Machine-learning estimates, not calculations

Calculations on Ba on Hf's site next to interstitial O in monoclinic HfO2 (P21/c) with estimated HSE yield an Eb for Ba(Hf)^{0} + O(i)^{0} ⇌ (Ba(Hf)-O(i))^{0} (positive means attraction) of 1.6 eV.